Machine-learning estimates, not calculations

At the ML-estimated HSE06 level, the Na_i-Mo_Hf complex in polar orthorhombic HfO2 [Pca21, orthorhombic] shows a binding energy (positive if they attract) (Mo_Hf(+2) + Na_i(+1) → Mo_Hf–Na_i(+3)) of -0.11 eV.